| Crystal | Space group | Functional | Onset of direct absorption at 10 per μm [eV] |
|---|---|---|---|
| Li2MnC7N6 | P-1 | ML-r2SCAN shifted to the HSE06 gap | 5.75 |
| Sr8Zn4Ge5Hf3O28 | P1 | ML-r2SCAN shifted to the HSE06 gap | 6.22 |
| Cs5Si2PPb2O11 | C2 | ML-r2SCAN shifted to the HSE06 gap | 4.62 |
| Be3H9N3O4 | P2/c | ML-r2SCAN+rVV10 shifted to the HSE06 gap | 8.18 |